Estimated by a model fitted to DFT

| Compound | Symmetry | System | Functional | Remark | Result |
|---|---|---|---|---|---|
| hafnium oxide | Pca21, No. 29 | potassium substituting for hafnium paired with manganese substituting for hafnium | ML-HSE06 | shallow levels aren't counted | (2-/3-) charge transition level above the VBM 1.98 eV |
| zinc-blende Si0.5Ge0.5 | - | silver substituting for germanium paired with hafnium substituting for silicon, alloy with ordered site occupancy | estimated HSE06 | shallow levels aren't counted | (1+/0) charge transition level above the VBM 0.02 eV |
| HfZrO4 | Pc | In on Zr's site next to Na on Hf's site, an ordered alloy | surrogate HSE06 | shallow levels aren't counted | (1+/0) charge transition level above the VBM 0.61 eV |
| wurtzite gallium nitride | - | carbon substituting for nitrogen paired with molybdenum substituting for gallium | estimated HSE06 | shallow levels aren't counted | (2+/1+) charge transition level above the VBM 1.48 eV |
| quartz (silica) | P3221, No. 154 | sodium substituting for silicon paired with an interstitial beryllium atom | estimated HSE06 | shallow levels aren't counted | (2+/1+) charge transition level above the VBM 0.18 eV |
| alpha-alumina | - | interstitial chlorine atom paired with an interstitial copper atom | surrogate HSE06 | shallow levels aren't counted | (2+/1+) charge transition level above the VBM 3.01 eV |
| h-boron nitride | - | tin substituting for boron paired with an interstitial sodium atom | estimated HSE06 | shallow levels aren't counted | (0/2-) charge transition level above the VBM 5.38 eV |
| bixbyite In2O3 | Ia-3 | B on In's site next to Mg on In's site | surrogate HSE06 | shallow levels aren't counted | (2+/1+) charge transition level above the VBM 0.33 eV |
| wurtzite AlN | P63mc | Sc on Al's site next to interstitial Fe | ML-estimated HSE06 | shallow levels aren't counted | (1+/0) charge transition level above the VBM 3.28 eV |
| carbon | Fd-3m, No. 227 | substitutional boron impurity paired with an interstitial chlorine atom | estimated HSE06 | shallow levels aren't counted | (1+/0) charge transition level above the VBM 0.03 eV |
| CuAu-I ordered In0.5Ga0.5As | - | fluorine substituting for arsenic paired with an indium vacancy defect, alloy with ordered site occupancy | ML-predicted HSE06 | shallow levels aren't counted | (1+/0) charge transition level above the VBM 0.03 eV |
| zinc-blende aluminum arsenide | F-43m, No. 216 | carbon substituting for aluminum paired with an interstitial sodium atom | estimated HSE06 | shallow levels aren't counted | (0/1-) charge transition level above the VBM 2.08 eV |
| 2H-molybdenum disulfide | - | chlorine substituting for sulfur paired with iron substituting for molybdenum | ML-predicted HSE06 | shallow levels aren't counted | (1+/0) charge transition level above the VBM 0.86 eV |
| wurtzite zinc oxide | - | silver substituting for zinc paired with selenium substituting for oxygen | ML-HSE06 | shallow levels aren't counted | (3+/1+) charge transition level above the VBM 0.33 eV |
| m-zirconia | - | gallium substituting for zirconium paired with an interstitial nitrogen atom | ML-estimated HSE06 | shallow levels aren't counted | (4+/2+) charge transition level above the VBM 0.45 eV |
| 3C-silicon carbide | - | selenium substituting for carbon paired with a silicon vacancy defect | ML-HSE06 | shallow levels aren't counted | (1+/0) charge transition level above the VBM 1.47 eV |
| cubic gallium phosphide | - | molybdenum substituting for gallium paired with an interstitial hydrogen atom | surrogate HSE06 | shallow levels aren't counted | (1-/2-) charge transition level above the VBM 2.17 eV |
| beta-gallium oxide | - | molybdenum substituting for gallium paired with zinc substituting for gallium | estimated HSE06 | shallow levels aren't counted | (2+/1+) charge transition level above the VBM 1.75 eV |
| Cu2O | Pn-3m | Cl on O's site next to Li on Cu's site | surrogate HSE06 | shallow levels aren't counted | (1+/1-) charge transition level above the VBM 1.36 eV |
| diamond cubic Si | Fd-3m | interstitial Cr next to interstitial Li | surrogate HSE06 | shallow levels aren't counted | (2+/1+) charge transition level above the VBM 0.63 eV |
| hafnium silicate | I41/amd, No. 141 | lanthanum substituting for hafnium paired with an oxygen vacancy defect | surrogate HSE06 | shallow levels aren't counted | (1+/1-) charge transition level above the VBM 3.8 eV |
| IGZO | P2/m, No. 10 | sodium substituting for gallium paired with an interstitial lithium atom, alloy with ordered site occupancy | ML-HSE06 | shallow levels aren't counted | (0/1-) charge transition level above the VBM 0.64 eV |
| anatase titanium dioxide | - | sodium substituting for titanium paired with silicon substituting for titanium | ML-predicted HSE06 | shallow levels aren't counted | (1-/3-) charge transition level above the VBM 1.63 eV |
| diamond-cubic Ge | Fd-3m | As on Ge's site next to interstitial Li | ML-HSE06 | shallow levels aren't counted | (2+/0) charge transition level above the VBM 0.56 eV |